- orthorhombic PdGaF5 (space group Immm), at a temperature of 300 K: ML-r2SCAN meta-GGA isochoric heat capacity per unit volume 2.6 MJ/(m³ K)
- tetragonal CuMnNpS4 (space group P-42_1m), at a temperature of 300 K: ML-r2SCAN meta-GGA isochoric heat capacity per unit volume 1.9 MJ/(m³ K)
- monoclinic AlGeBi3S2O8 (space group Cc), at a temperature of 300 K: ML-r2SCAN meta-GGA isochoric heat capacity per unit volume 2.0 MJ/(m³ K)
- orthorhombic Cs2Li3AlO4 (space group Ibam), at a temperature of 300 K: ML-r2SCAN meta-GGA isochoric heat capacity per unit volume 2.2 MJ/(m³ K)
- hexagonal K2NaScAs2 (space group P6_3/mcm), at a temperature of 300 K: ML-r2SCAN+rVV10 isochoric heat capacity per unit volume 1.4 MJ/(m³ K)
- rhombohedral Lu3AlO6 (space group R-3), at a temperature of 300 K: ML-r2SCAN meta-GGA isochoric heat capacity per unit volume 2.6 MJ/(m³ K)
- monoclinic CsFeSe2 (space group C2/m), at a temperature of 300 K: ML-r2SCAN+rVV10 isochoric heat capacity per unit volume 1.3 MJ/(m³ K)
- monoclinic C5H5N3O4 (space group P2_1/c), at a temperature of 300 K: ML-r2SCAN+rVV10 isochoric heat capacity per unit volume 1.9 MJ/(m³ K)
- rhombohedral Y2Zn4Cd3Sb2Se7 (space group R3m), at a temperature of 300 K: ML-r2SCAN+rVV10 isochoric heat capacity per unit volume 1.5 MJ/(m³ K)
- monoclinic As2P3WO14 (space group Cc), at a temperature of 300 K: ML-r2SCAN+U isochoric heat capacity per unit volume 2.0 MJ/(m³ K)
- tetragonal CaLa2Se4 (space group I-42d), at a temperature of 300 K: ML-r2SCAN+rVV10 isochoric heat capacity per unit volume 1.5 MJ/(m³ K)
- orthorhombic SrZn(CN2)2 (space group Pbca), at a temperature of 300 K: ML-r2SCAN meta-GGA isochoric heat capacity per unit volume 2.0 MJ/(m³ K)
- Zn3Sb4O6F6 (space group I-43m), at 300 K: ML-r2SCAN meta-GGA isochoric heat capacity per unit volume 2.4 MJ/(m³ K)
- trigonal LaTiTaO6 (space group P-31m), at a temperature of 300 K: ML-r2SCAN+rVV10 isochoric heat capacity per unit volume 2.4 MJ/(m³ K)
- tetragonal As2SnTe (space group I-42d), at a temperature of 300 K: ML-r2SCAN+rVV10 isochoric heat capacity per unit volume 1.3 MJ/(m³ K)
- monoclinic Sr7Mg4Sb9As (space group C2/m), at a temperature of 300 K: ML-r2SCAN+rVV10 isochoric heat capacity per unit volume 1.3 MJ/(m³ K)
- orthorhombic LaZn2TaN4 (space group Pmn2_1), at a temperature of 300 K: ML-r2SCAN meta-GGA isochoric heat capacity per unit volume 2.3 MJ/(m³ K)
- rhombohedral CrCO3 (space group R3), at a temperature of 300 K: ML-r2SCAN+U isochoric heat capacity per unit volume 2.5 MJ/(m³ K)
- monoclinic ordered Hg0.4Zn0.6S (space group C2), at a temperature of 300 K: ML-r2SCAN+rVV10 isochoric heat capacity per unit volume 1.7 MJ/(m³ K)
- tetragonal PdSc2O4 (space group P4/ncc), at a temperature of 300 K: ML-r2SCAN meta-GGA isochoric heat capacity per unit volume 2.6 MJ/(m³ K)
- orthorhombic SrO2 (space group Pna2_1), at a temperature of 300 K: ML-r2SCAN meta-GGA isochoric heat capacity per unit volume 2.3 MJ/(m³ K)
- monoclinic BaMg3TiBe6N8 (space group P2_1), at a temperature of 300 K: ML-r2SCAN meta-GGA isochoric heat capacity per unit volume 2.6 MJ/(m³ K)
- orthorhombic MgSnN2 (space group Imm2), at a temperature of 300 K: ML-r2SCAN meta-GGA isochoric heat capacity per unit volume 2.2 MJ/(m³ K)
- orthorhombic CsPO3 (space group Pbcm), at a temperature of 300 K: ML-r2SCAN meta-GGA isochoric heat capacity per unit volume 1.5 MJ/(m³ K)